compound & symmetry & theory & bulk modulus B [GPa] \\
\hline
Cs2Rb2MgAs4Cl18 & Pnma & ML-DFT-r2SCAN & 12 \\